tetragonal ZnCdEu2 [P4/mmm] was studied in ML-r²SCAN, where its mean interband ε2 from 800 to 2500 nm equals 34.3.